# ML estimates (not first-principles results)

orthorhombic Ti₃V₂Mo₃(101) surface (space group Immm) | ML-r2SCAN | ΔE_N* (r2SCAN): -2.9 eV
tetragonal CaAl₄(100) surface (space group I4/mmm) | ML-r2SCAN+rVV10 | work function: 3.9 eV
amorphous Si20Te57Se23 | ML-r2SCAN+rVV10 (remark: a learned potential made the glass) | Young's modulus E: 15 GPa
tetragonal Be₄Sb₂SiTe₃ (space group I4̄m2) | ML-HSEsol | predicted Eg: 1.5 eV
trigonal SiC (silicon carbide) (space group P3m1), Al at the C position | ML-HSE06 (remark: further charges may be stable) | charge-state transition level (+/0) referenced to the VBM: 1.4 eV
LaSmSi2B2O10 (space group P31) | ML-r2SCAN | electron band mass: 23 m_0
NaRhGeO4 (space group P21/m), temperature: 300 | ML-r2SCAN | average LTC at room temperature excluding isotope scattering, from r2SCAN Boltzmann transport calculations: 12 W/(m·K)
triclinic Mg₈Hg₃ZnSe₁₂(101̄) surface (space group P1) | ML-r2SCAN | γ_surf: 0.4 J/m2
triclinic Sc₂GaTe₁₂ (space group P1̄) | ML-r2SCAN+U+rVV10 (remark: without LO-TO splitting) | maximum zone-center phonon frequency (no LO-TO splitting): 242 cm^-1
amorphous silicon titanium oxynitride (Si₀.₇₁Ti₀.₂₉ON₀.₆₆₇) | ML-r2SCAN (remark: a learned potential made the glass) | energy of formation: -2.1 eV per atom
In₀.₉₃₇₅Al₀.₀₆₂₅As₀.₅₆₂₅P₀.₄₃₇₅/In₀.₃₇₅Al₀.₆₂₅As₀.₈₇₅Sb₀.₁₂₅ heterojunction, pseudomorphic on AlP₀.₁₂₅Sb₀.₈₇₅(001) | ML-HSE06 with spin–orbit coupling (remark: this method failed a lab check) | valence band lineup (In₀.₉₃₇₅Al₀.₀₆₂₅As₀.₅₆₂₅P₀.₄₃₇₅ measured from In₀.₃₇₅Al₀.₆₂₅As₀.₈₇₅Sb₀.₁₂₅): -0.1 eV
cubic LiNb₂VCo₂Ge₃Os₃ (space group F4̄3m) | ML-r2SCAN | predicted Eg: 0.1 eV